Estimated by a model fitted to DFT

{"compound": "cubic diamond (C)", "system": "Te–S complex (Te_C–S_C)", "method": "surrogate HSE06 hybrid DFT", "remark": "shallow levels aren't counted", "transition level ε(0/-) measured from the VBM [eV]": 4.43}
{"compound": "diamond-cubic Ge", "space_group": "Fd-3m", "system": "B on Ge's site next to Mo on Ge's site", "method": "estimated HSE06 hybrid DFT", "remark": "shallow levels aren't counted", "transition level ε(+/0) measured from the VBM [eV]": 0.48}
{"compound": "2H-MoS₂", "space_group": "P6₃/mmc, hexagonal", "system": "vacancy–Nb complex (Va_Mo–Nb_Mo)", "method": "ML-predicted HSE06 hybrid DFT", "remark": "shallow levels aren't counted", "transition level ε(-/2-) measured from the VBM [eV]": 0.65}
{"compound": "ordered Hf₀.₅Zr₀.₅O₂", "space_group": "Pc, monoclinic", "system": "Mn–Sr complex (Mnᵢ–Sr_Zr), ordered mixed crystal", "method": "ML-HSE06 hybrid DFT", "remark": "shallow levels aren't counted", "transition level ε(3+/2+) measured from the VBM [eV]": 1.06}
{"compound": "HfSiO₄", "space_group": "I4₁/amd, tetragonal", "system": "O–Ni complex (Oᵢ–Ni_Si)", "method": "ML-HSE06 hybrid DFT", "remark": "shallow levels aren't counted", "transition level ε(4-/5-) measured from the VBM [eV]": 7.24}
{"compound": "hexagonal La2O3", "space_group": "P-3m1", "system": "Ca on La's site next to a vacancy of La", "method": "surrogate HSE06 hybrid DFT", "remark": "shallow levels aren't counted", "transition level ε(2-/4-) measured from the VBM [eV]": 1.81}
{"compound": "diamond cubic Si", "space_group": "Fd3̄m, cubic", "system": "Cr–Sb complex (Crᵢ–Sb_Si)", "method": "ML-estimated HSE06 hybrid DFT", "remark": "shallow levels aren't counted", "transition level ε(2+/+) measured from the VBM [eV]": 0.7}
{"compound": "zinc-blende ZnSe", "space_group": "F-43m", "system": "Li on Zn's site next to Re on Zn's site", "method": "surrogate HSE06 hybrid DFT", "remark": "shallow levels aren't counted", "transition level ε(0/-) measured from the VBM [eV]": 2.08}
{"compound": "sinoite (Si₂N₂O)", "system": "F–Ge complex (Fᵢ–Ge_Si)", "method": "ML-estimated HSE06 hybrid DFT", "remark": "shallow levels aren't counted", "transition level ε(+/0) measured from the VBM [eV]": 0.57}
{"compound": "CaF2", "space_group": "Fm-3m", "system": "C on F's site next to Zr on Ca's site", "method": "ML-HSE06 hybrid DFT", "remark": "shallow levels aren't counted", "transition level ε(2+/+) measured from the VBM [eV]": 3.8}
{"compound": "4H-SiC", "space_group": "P63mc", "system": "B on Si's site next to F on C's site", "method": "ML-estimated HSE06 hybrid DFT", "remark": "shallow levels aren't counted", "transition level ε(2+/+) measured from the VBM [eV]": 1.81}
{"compound": "wurtzite GaN", "space_group": "P6₃mc, hexagonal", "system": "Si–Be complex (Si_N–Be_Ga)", "method": "surrogate HSE06 hybrid DFT", "remark": "shallow levels aren't counted", "transition level ε(0/-) measured from the VBM [eV]": 1.75}
{"compound": "anatase TiO2", "space_group": "I41/amd", "system": "C on O's site next to Re on Ti's site", "method": "ML-predicted HSE06 hybrid DFT", "remark": "shallow levels aren't counted", "transition level ε(5+/3+) measured from the VBM [eV]": 2.75}
{"compound": "cubic ZnS", "system": "Sb–Ca complex (Sb_Zn–Ca_Zn)", "method": "ML-HSE06 hybrid DFT", "remark": "shallow levels aren't counted", "transition level ε(+/0) measured from the VBM [eV]": 2.46}
{"compound": "zinc-blende Si₀.₅Ge₀.₅", "system": "vacancy–Au complex (Va_Ge–Au_Si), ordered mixed crystal", "method": "estimated HSE06 hybrid DFT", "remark": "shallow levels aren't counted", "transition level ε(-/2-) measured from the VBM [eV]": 0.78}
{"compound": "alpha-quartz SiO₂", "system": "Li–Cu complex (Liᵢ–Cuᵢ)", "method": "ML-predicted HSE06 hybrid DFT", "remark": "shallow levels aren't counted", "transition level ε(0/2-) measured from the VBM [eV]": 7.76}
{"compound": "Cu₂O", "space_group": "Pn3̄m, cubic", "system": "K–F complex (Kᵢ–F_O)", "method": "surrogate HSE06 hybrid DFT", "remark": "shallow levels aren't counted", "transition level ε(+/0) measured from the VBM [eV]": 0.31}
{"compound": "w-AlN", "system": "Y–P complex (Y_Al–P_N)", "method": "surrogate HSE06 hybrid DFT", "remark": "shallow levels aren't counted", "transition level ε(4+/3+) measured from the VBM [eV]": 0.34}
{"compound": "h-BN", "space_group": "P6₃/mmc, hexagonal", "system": "Re–Hf complex (Re_B–Hf_B)", "method": "estimated HSE06 hybrid DFT", "remark": "shallow levels aren't counted", "transition level ε(+/0) measured from the VBM [eV]": 3.41}
{"compound": "HfO₂", "space_group": "Pca2₁, orthorhombic", "system": "vacancy–N complex (Va_O–N_O)", "method": "ML-predicted HSE06 hybrid DFT", "remark": "shallow levels aren't counted", "transition level ε(+/0) measured from the VBM [eV]": 4.08}
{"compound": "bixbyite In₂O₃", "space_group": "Ia3̄, cubic", "system": "pair made of the vanadium interstitial and the Li interstitial", "method": "ML-predicted HSE06 hybrid DFT", "remark": "shallow levels aren't counted", "transition level ε(4+/3+) measured from the VBM [eV]": 1.66}
{"compound": "alpha-quartz GeO₂", "space_group": "P3₁21, trigonal", "system": "Ti–As complex (Ti_Ge–As_O)", "method": "ML-predicted HSE06 hybrid DFT", "remark": "shallow levels aren't counted", "transition level ε(+/0) measured from the VBM [eV]": 2.71}
{"compound": "β-Ga2O3", "space_group": "C2/m", "system": "Hf on Ga's site next to interstitial vanadium (V, which isn't a vacancy)", "method": "ML-predicted HSE06 hybrid DFT", "remark": "shallow levels aren't counted", "transition level ε(4+/3+) measured from the VBM [eV]": 1.56}
{"compound": "beta-Si₃N₄", "system": "Li–Fe complex (Li_Si–Fe_Si)", "method": "surrogate HSE06 hybrid DFT", "remark": "shallow levels aren't counted", "transition level ε(4-/5-) measured from the VBM [eV]": 5.03}